Estimates for ideal, clean interfaces

Q: What does surrogate r²SCAN+rVV10 give for NbB(001)/As2S3(010) (remark: this method failed a lab check: work of separation)?
A: The work of separation is 2.38 J m-2.

Task: estimate the surrogate r²SCAN+rVV10 result for Sr2Si(001)/Sr2PdO3(001).
Answer: work of separation 0.91 J m-2

Q: What does surrogate r²SCAN+rVV10 give for Pm-3m TbHg(100) on Pm-3n Nb3Au(100)?
A: The work of separation is 3.41 J m-2.

Q: What does surrogate r²SCAN+rVV10 give for rhombohedral Ga2O3(01-12)/CaSb2O6(10-12)?
A: The work of separation is 1.62 J m-2.

Q: What does surrogate r²SCAN+rVV10 give for YAg(110)/Mo3B2(110)?
A: The work of separation is 3.87 J m-2.

Q: What does surrogate r²SCAN+rVV10 give for P4/mbm YB4(100) on R-3m Bi(0001)?
A: The work of separation is 1.06 J m-2.

Task: estimate the surrogate r²SCAN+rVV10 result for SrN6(011)/SrAs(10-10).
Answer: work of separation 0.72 J m-2

Q: What does surrogate r²SCAN+rVV10 give for Mg(0001)/PbSe(110) (remark: this method failed a lab check: work of separation)?
A: The work of separation is 0.71 J m-2.

Q: What does surrogate r²SCAN+rVV10 give for TmTl(111)/Hf3Al3C5(0001)?
A: The work of separation is 2.54 J m-2.

Task: estimate the surrogate r²SCAN+rVV10 result for TaRu(101)/Cu3Ge(100).
Answer: work of separation 3.66 J m-2

Task: estimate the surrogate r²SCAN+rVV10 result for RuAl(110) on Zr-ended Zr2SnC(0001) (211 MAX structure) (remark: this method has passed no lab check, and failed one on pairs that react).
Answer: work of separation 4.54 J m-2

Q: What does surrogate r²SCAN+rVV10 give for K3Bi(0001)/SnSe(100) (Pnma)?
A: The work of separation is 0.42 J m-2.

Q: What does surrogate r²SCAN+rVV10 give for BaO(100)/MgH2(110)?
A: The work of separation is 0.64 J m-2.

Q: What does surrogate r²SCAN+rVV10 give for TaN(10-10) (P-62m)/cubic La(100)?
A: The work of separation is 3.44 J m-2.

Q: What does surrogate r²SCAN+rVV10 give for TaP(001)/LiPb(10-11)?
A: The work of separation is 2.62 J m-2.

Task: estimate the surrogate r²SCAN+rVV10 result for Zr3Ge(100)/ZrPtGe(100).
Answer: work of separation 3.54 J m-2